Rough figures, taken from calculations and perturbed at random.

The approximate r2SCAN meta-GGA charge-state transition level (0/2-) referenced to the VBM for the Sc–Al complex (Sc_Hf–Al_Zr) in ordered Hf0.5Zr0.5O2 (Pc, atomically ordered alloy) (remark: the host may rearrange around Al_Zr–Sc_Hf(0); Al_Zr–Sc_Hf can rearrange into a lower defect) is 0.5 eV.
Approximate HSE06 hybrid DFT | B on C's site next to Ga on Si's site in 4H-SiC (P63mc) | charge-state transition level (0/-) referenced to the VBM | about 1.2 eV
When N on O's site next to N on O's site in alpha-Al2O3 (R-3c) is treated with approximate r2SCAN meta-GGA, the lowest energy found at a separation of 3.96 Å relative to the nearest-neighbor pair (charge state -2) is -0.1 eV.
For migration of the Sn interstitial in calcium fluoride (CaF2) (Fm-3m, fluorite-type, charge state +2) (remark: r2SCAN's barrier changed by -0.37 eV from the smaller supercell to the larger, so it may not be converged in the cell's size), the migration barrier in all three dimensions expected from approximate HSE06 hybrid DFT is about 3.15 eV.
Using approximate HSE06 hybrid DFT, we find that the [0 0 1] migration barrier for migration of the P interstitial in disilicon dinitride oxide (Si2N2O) (Cmc21, orthorhombic, charge state -1) is 1.24 eV.
